Surrogate-model predictions

Calculations on the complex formed by nitrogen replacing oxygen and tin replacing hafnium (N(O)–Sn(Hf)) in orthorhombic HfO₂ (Pca2₁, #29) with estimated HSE06 yield a binding energy (positive if they attract) (N_O(+1) + Sn_Hf(0) → N_O–Sn_Hf(+1)) of 0.43 eV. With ML-predicted HSE06, we obtain for the complex formed by gallium replacing nitrogen and lutetium replacing silicon (Ga(N)–Lu(Si)) in beta-Si₃N₄ (P6₃/m, #176) a binding energy (positive if they attract) (Fermi level at the valence band's top) of 4 eV. Calculations on Cl on O's site next to Sc on Mg's site in MgO (Fm-3m) with estimated HSE06 yield a binding energy (positive if they attract) (Cl_O(+1) + Sc_Mg(+1) → Cl_O–Sc_Mg(+2)) of -0.59 eV. With ML-predicted HSE06, we obtain for the complex formed by silver at a substitutional site and copper in an interstitial position (Ag(Si)–Cuᵢ) in diamond cubic Si (remark: shallow levels aren't counted) a transition level above valence band (0/-1) of 0.75 eV. Calculations on the complex formed by fluorine replacing carbon and tin replacing carbon (F(C)–Sn(C)) in 4H-SiC (P6₃mc, #186) with ML-HSE06 yield a binding energy (positive if they attract) (F_C(-1) + Sn_C(0) → F_C–Sn_C(-1)) of 1.87 eV. Calculations on the complex formed by silicon replacing zirconium and vanadium in an interstitial position in monoclinic ZrO₂ (P2₁/c, #14) with surrogate HSE06 yield a binding energy (positive if they attract) (Si_Zr(-1) + vanadium_i(0) → Si_Zr–vanadium_i(-1)) of 1.48 eV. Calculations on the complex formed by boron replacing strontium and indium replacing strontium (B(Sr)–In(Sr)) in antiferrodistortive TiSrO₃ with surrogate HSE06 yield a binding energy (positive if they attract) (Fermi level at the host's own trapped hole's level) of 0.12 eV. Calculations on the complex formed by gallium replacing boron and hydrogen in an interstitial position (Ga(B)–Hᵢ) in hexagonal BN with ML-HSE06 (remark: shallow levels aren't counted) yield a transition level above valence band (+1/-1) of 2.96 eV. Calculations on interstitial Co next to interstitial Cu in wurtzite GaN (P63mc) with surrogate HSE06 (remark: shallow levels aren't counted) yield a transition level below conduction band (+3/+2) of 2.36 eV. Calculations on the complex formed by nitrogen replacing oxygen and strontium replacing silicon (N(O)–Sr(Si)) in tetragonal HfSiO₄ (I4₁/amd, #141) with ML-HSE06 (remark: shallow levels aren't counted) yield a transition level above valence band (+1/-1) of 2.37 eV. With ML-HSE06, we obtain for Sc on In's site next to Y on In's site in CuAu-I ordered InGaAs2 (P-4m2) (an ordered alloy) a binding energy (positive if they attract) (Sc_In(0) + Y_In(0) → Sc_In–Y_In(0)) of -0.01 eV. With surrogate HSE06, we obtain for interstitial Cu next to interstitial Ga in beta-Ga2O3 (C2/m) a binding energy (positive if they attract) (between neutral defects) of 1.21 eV. With estimated HSE06, we obtain for the complex formed by cadmium replacing lanthanum and tungsten replacing lanthanum (Cd(La)–W(La)) in hexagonal La₂O₃ (P-3m1, #164) a binding energy (positive if they attract) (Cd_La(-1) + W_La(+2) → Cd_La–W_La(+1)) of 0.64 eV. With surrogate HSE06, we obtain for K on Ti's site next to interstitial Fe in anatase TiO2 (I41/amd) (remark: shallow levels aren't counted) a transition level above valence band (-1/-2) of 2.68 eV. Calculations on the complex formed by scandium replacing tungsten and chromium in an interstitial position (Sc(W)–Crᵢ) in 2H-WS₂ (P6₃/mmc, #194) with ML-estimated HSE06 (remark: shallow levels aren't counted) yield a transition level below conduction band (0/-1) of 0.09 eV. With ML-estimated HSE06, we obtain for C on N's site next to Cl on N's site in wurtzite AlN (P63mc) a binding energy (positive if they attract) (C_N(0) + Cl_N(+2) → C_N–Cl_N(+2)) of 0.23 eV.